At the ML-r²SCAN+rVV10 level, a cubic CsAu(110)/orthorhombic SrHfO3(010) junction (remark: this method failed a lab check) shows a work of separation of 0.85 J/m².
At the ML-r²SCAN+rVV10 level, a WC-type MoP(10-11)/rhombohedral RbLuSe2(0001) junction (remark: this method failed a lab check) shows a work of separation of 0.40 J/m².
At the ML-r²SCAN+rVV10 level, a cubic NiAl(111)/hexagonal HfS2(0001) junction (remark: this method failed a lab check) shows a work of separation of 1.14 J/m².
At the ML-r²SCAN+rVV10 level, a monoclinic LaTaO4(100)/trigonal HfSe2(0001) junction (remark: this method failed a lab check) shows a work of separation of 0.36 J/m².
At the ML-r²SCAN+rVV10 level, Pm-3m MgAu(110) on Pbcn W2C(101) (remark: this method failed a lab check) shows a work of separation of 2.91 J/m².
At the ML-r²SCAN+rVV10 level, a scheelite-type CaZnF4(001)/trigonal SiO2(01-11) junction (remark: this method failed a lab check) shows a work of separation of 1.78 J/m².
At the ML-r²SCAN+rVV10 level, a 4H-CdBr2(0001) [4H polytype]/pyrite-type RuTe2(110) junction (remark: this method failed a lab check) shows a work of separation of 0.21 J/m².
At the ML-r²SCAN+rVV10 level, P42/mnm SnO2(101) on P42/mnm IrO2(101) (remark: this method failed a lab check) shows a work of separation of 3.95 J/m².
At the ML-r²SCAN+rVV10 level, Fm-3m LaP(100) on P-3m1 TiS2(0001) (remark: this method failed a lab check) shows a work of separation of 0.78 J/m².
At the ML-r²SCAN+rVV10 level, a rock-salt KI(110)/tetragonal ZrO2(100) junction (remark: this method failed a lab check) shows a work of separation of 0.55 J/m².
At the ML-r²SCAN+rVV10 level, a chalcopyrite AgInTe2(110)/orthorhombic Bi2S3(100) junction (remark: this method failed a lab check) shows a work of separation of 0.28 J/m².
At the ML-r²SCAN+rVV10 level, a B2 TiTc(100)/cubic CdTe(110) junction (remark: this method failed a lab check) shows a work of separation of 2.28 J/m².
According to ML-r²SCAN+rVV10, a monoclinic HfS3(001)/cubic InSb(111)A junction (remark: this method failed a lab check) has a work of separation of 0.32 J/m².
At the ML-r²SCAN+rVV10 level, a monoclinic NbSb2(001)/trigonal Te(10-10) junction (remark: this method failed a lab check) shows a work of separation of 1.96 J/m².
At the ML-r²SCAN+rVV10 level, a fluorite-type NiSi2(110)/orthorhombic IrGe(101) junction (remark: this method failed a lab check) shows a work of separation of 2.84 J/m².
According to ML-r²SCAN+rVV10, a bcc W(110)/orthorhombic Ag2SO4(111) junction, lattice match 2 (remark: this method failed a lab check) has a work of separation of 2.07 J/m².
At the ML-r²SCAN+rVV10 level, a cubic LuS(100)/orthorhombic CaTiO3(010) junction (remark: this method failed a lab check) shows a work of separation of 2.22 J/m².
At the ML-r²SCAN+rVV10 level, Pm-3m PrCd(100) on R-3m LaSb5O12(10-14) (remark: this method failed a lab check) shows a work of separation of 4.23 J/m².
At the ML-r²SCAN+rVV10 level, an orthorhombic Sb2S3(100)/cubic CsPbBr3(110) junction (remark: this method failed a lab check) shows a work of separation of 0.23 J/m².
According to ML-r²SCAN+rVV10, a δ-ZnCl2(010)/6H SiC(10-10) junction (remark: this method failed a lab check) has a work of separation of 1.64 J/m².
According to ML-r²SCAN+rVV10, a fcc Al(100)/wolframite InNbO4(110) junction, lattice match 2 (remark: this method failed a lab check) has a work of separation of 1.53 J/m².
At the ML-r²SCAN+rVV10 level, a cubic KZnF3(100)/orthorhombic MoO3(100) junction (remark: this method failed a lab check) shows a work of separation of 0.34 J/m².
At the ML-r²SCAN+rVV10 level, a trigonal PtSe2(0001)/tetragonal TaTe4(100) junction (remark: this method failed a lab check) shows a work of separation of 0.28 J/m².
At the ML-r²SCAN+rVV10 level, an orthorhombic PdSi(101)/tetragonal Bi2O2Se(103) junction (remark: this method failed a lab check) shows a work of separation of 1.35 J/m².